These calculated values have been blurred a little, so none is exact.

Question: For a defect pair of aluminum replacing titanium and magnesium replacing titanium in rutile TiO2 (remark: sensitive to the host's soft mode), what is the complex binding energy for neutral pair from neutral constituents (positive means attraction) in approximate HSE06? Answer: 0.68 eV.
The table lists the approximate HSE06 complex binding energy for neutral pair from neutral constituents (positive means attraction) for a defect pair of aluminum replacing gallium and the nitrogen vacancy in GaN as about -0.4 eV.
Note that the approximate HSE06 complex binding energy for neutral pair from neutral constituents (positive means attraction) for a defect pair of carbon replacing gallium and magnesium replacing gallium in GaN is about 3.7 eV.
For Li on Zn's site next to interstitial H in wurtzite ZnO (P63mc) (remark: a level of Li_Zn(0) may be missing; Li_Zn probably holds its hole too weakly here), the complex binding energy for neutral pair from neutral constituents (positive means attraction) expected from approximate HSE06 is about 3.15 eV.
Note that the approximate HSE06 complex binding energy for neutral pair from neutral constituents (positive means attraction) for Be on C's site next to Sn on C's site in C (Fd-3m) is 5.9 eV.
